Fm-3m CoSi2(110) on P-3m1 SnS2(0001)
functional: ML-r2SCAN+rVV10 with HSE06 band edges
remark: this method failed a lab check
Schottky barrier Φ_p: 1.77 eV

P-3m1 PtSe2(0001) on Fddd BaAu2P4(011)
functional: ML-r2SCAN+rVV10 with HSE06 band edges
remark: this method failed a lab check
Schottky barrier Φ_p: 0.24 eV

fcc Cu(100)/trigonal CdAs2O6(10-12) interface
functional: ML-r2SCAN+rVV10 with HSE06 band edges
remark: this method failed a lab check
Schottky barrier Φ_p: 3.75 eV

marcasite-type NiSb2(010)/monoclinic CuNbO3(110) interface
functional: ML-r2SCAN+rVV10 with HSE06 band edges
remark: this method failed a lab check
Schottky barrier Φ_p: 1.71 eV